Estimated by a model fitted to DFT

surrogate r2SCAN run on 3C-silicon carbide (F-43m), diffusion of interstitial Ta, q = +5 finished: migration barrier = 3.26 eV
estimated HSE06 run on HfO2 (P21/c), Br migration by the vacancy mechanism, monoclinic, on O's site, paired with a vacancy of O, charge +3 finished: migration barrier = 2.35 eV
ML-predicted HSE06 run on α-aluminum oxide, (V(O)–Co(i)) defect complex finished: pairing energy (positive if bound) for V(O)[0] + Co(i)[+1] → (V(O)-Co(i))[+1] = 1.34 eV